At the ML-HSE06 with spin–orbit coupling level, the junction between AlSb and Ga0.75Al0.25Sb, coherently strained to (001)-oriented GaSb (remark: this method failed a lab check) shows a conduction band offset Ec(Al0.25Ga0.75Sb) − Ec(AlSb) of -0.24 eV.